Machine-learning estimates, not calculations

{"compound": "cubic HfW2(100)/tetragonal ZrO2(100)", "method": "ML-predicted r²SCAN+rVV10", "remark": "this method failed a lab check: work of separation", "work of separation (WoS) [J m⁻²]": 2.7}
{"compound": "CuPd(110)/Ti-terminated Ti5Si3(0001) (Mn5Si3 structure) stack", "method": "ML-predicted r²SCAN+rVV10", "remark": "this method has passed no lab check, and failed one on pairs that react", "interfacial cleavage energy [J m⁻²]": 4}
{"compound": "I4/m Nb4N5(001) on I-42m Zr3GeO8(001)", "method": "ML-predicted r²SCAN+rVV10", "remark": "this method failed a lab check: work of separation", "work of separation (WoS) [J m⁻²]": 1.8}
{"compound": "cubic GaN(110)/hexagonal SrAgP(10-10)", "method": "ML-predicted r²SCAN+rVV10", "work of separation (WoS) [J m⁻²]": 1.1}
{"compound": "Y(0001)/Mo-terminated SrMoO3(001) (cubic perovskite structure) stack", "method": "ML-predicted r²SCAN+rVV10", "remark": "this method has passed no lab check, and failed one on pairs that react", "interfacial cleavage energy [J m⁻²]": 2.8}
{"compound": "cubic YPt3(111)/rhombohedral CrCl3(0001)", "method": "ML-predicted r²SCAN+rVV10", "remark": "this method failed a lab check: work of separation", "work of separation (WoS) [J m⁻²]": 0.6}
{"compound": "P-3m1 MgBe2N2(10-11) on Fm-3m NiO(100)", "method": "ML-predicted r²SCAN+rVV10", "work of separation (WoS) [J m⁻²]": 1.9}
{"compound": "R-3m Y2C(0001) on F-43m ZnTe(110)", "method": "ML-predicted r²SCAN+rVV10", "remark": "this method failed a lab check: work of separation", "work of separation (WoS) [J m⁻²]": 1.7}
{"compound": "tetragonal InBi(001)/orthorhombic Na2PtO2(001)", "method": "ML-predicted r²SCAN+rVV10", "remark": "this method failed a lab check: work of separation", "work of separation (WoS) [J m⁻²]": 0.4}
{"compound": "hexagonal Ti2AlC(0001)/rhombohedral RbHoS2(0001)", "method": "ML-predicted r²SCAN+rVV10", "remark": "this method failed a lab check: work of separation", "work of separation (WoS) [J m⁻²]": 0.3}
{"compound": "cubic CsHgF3(110)/trigonal Ho2O2Se(01-11)", "method": "ML-predicted r²SCAN+rVV10", "work of separation (WoS) [J m⁻²]": 1.2}
{"compound": "tetragonal Mo2B(001)/cubic ZrOS(100)", "method": "ML-predicted r²SCAN+rVV10", "remark": "this method failed a lab check: work of separation", "work of separation (WoS) [J m⁻²]": 3.1}
{"compound": "hexagonal YSi2(11-20)/tetragonal YB4(100)", "method": "ML-predicted r²SCAN+rVV10", "work of separation (WoS) [J m⁻²]": 2.9}
{"compound": "TiAl(101) on W-ended WC(0001) (tungsten carbide structure)", "method": "ML-predicted r²SCAN+rVV10", "remark": "this method has passed no lab check, and failed one on pairs that react", "interfacial cleavage energy [J m⁻²]": 4.6}
{"compound": "tetragonal Ta2Ni(101)/orthorhombic TiSi(001)", "method": "ML-predicted r²SCAN+rVV10", "work of separation (WoS) [J m⁻²]": 3.8}
{"compound": "tetragonal MnGa(001)/cubic KI(100)", "method": "ML-predicted r²SCAN+rVV10", "remark": "this method failed a lab check: work of separation", "work of separation (WoS) [J m⁻²]": 0.3}
{"compound": "Co(0001)/BaSO4(100) (baryte structure) stack", "method": "ML-predicted r²SCAN+rVV10", "remark": "this method failed a lab check: a work of adhesion's change between two substrates", "interfacial cleavage energy [J m⁻²]": 0.5}
{"compound": "cubic Mo(110)/hexagonal Zn(0001)", "method": "ML-predicted r²SCAN+rVV10", "work of separation (WoS) [J m⁻²]": 3.1}
{"compound": "hexagonal Zr5Si3(10-10)/orthorhombic Ag2SO4(011)", "method": "ML-predicted r²SCAN+rVV10", "remark": "this method failed a lab check: work of separation", "work of separation (WoS) [J m⁻²]": 2.8}
{"compound": "trigonal Sm2O2S(0001)/triclinic Bi4O7(010)", "method": "ML-predicted r²SCAN+rVV10", "work of separation (WoS) [J m⁻²]": 0.8}
{"compound": "cubic KBr(110)/rhombohedral LaAlO3(10-14)", "method": "ML-predicted r²SCAN+rVV10", "work of separation (WoS) [J m⁻²]": 0.4}
{"compound": "Pnnm CuSe2(010) on Fm-3m NaH(100)", "method": "ML-predicted r²SCAN+rVV10", "remark": "this method failed a lab check: work of separation", "work of separation (WoS) [J m⁻²]": 0.4}
{"compound": "cubic Si(100)/cubic RbCaF3(100)", "method": "ML-predicted r²SCAN+rVV10", "work of separation (WoS) [J m⁻²]": 0.6}
{"compound": "monoclinic HgCdO2(11-1)/orthorhombic CaCl2(100)", "method": "ML-predicted r²SCAN+rVV10", "work of separation (WoS) [J m⁻²]": 0.8}